A Sr monovacancy in Sr2OBrCl in C2/m was studied in ML-HSE06 (remark: further charges may be stable), where its transition level above valence band (0/-1) equals 1.43 eV.
F substituting for S in copper indium gallium sulfide Cu2InGaS4 in I-4 was studied in ML-HSE06 (remark: further charges may be stable), where its transition level above valence band (0/-1) equals 1.41 eV.
An Y antisite on the P site in scheelite-type YPO4 was studied in ML-HSE06 (remark: further charges may be stable), where its transition level above valence band (0/-1) equals 1.94 eV.
O on F's site in BaSr3F8 in Pm-3m was studied in ML-r2SCAN with HSE06 band edges (remark: further charges may be stable), where its transition level above valence band (0/-1) equals 4.45 eV.